Machine-learning estimates, not calculations

{"compound": "hafnon (hafnium orthosilicate)", "system": "Mn interstitial adjacent to Nb on the Hf site", "method": "ML-HSE06 hybrid DFT", "E_bind (Nb_{Hf}⁺ + Mnᵢ⁺ → (Nb_{Hf}-Mnᵢ)²⁺, positive if bound) [eV]": 0.26}
{"compound": "HfZrO4", "space_group": "Pc", "system": "Lu on Zr's site next to N on O's site, an ordered alloy", "method": "ML-HSE06 hybrid DFT", "remark": "shallow levels aren't counted", "charge-state transition level (+/0) referenced to the VBM [eV]": 1.99}
{"compound": "HfO2", "space_group": "Pca21", "system": "As on Hf's site next to Na on Hf's site", "method": "ML-predicted HSE06 hybrid DFT", "remark": "shallow levels aren't counted", "charge-state transition level (0/2-) referenced to the VBM [eV]": 1.54}
{"compound": "monoclinic gallia", "system": "Re on the Ga site adjacent to Nb on the Ga site", "method": "surrogate HSE06 hybrid DFT", "E_bind (Nb_{Ga}²⁺ + Re_{Ga}²⁺ → (Nb_{Ga}-Re_{Ga})⁴⁺, positive if bound) [eV]": -1.28}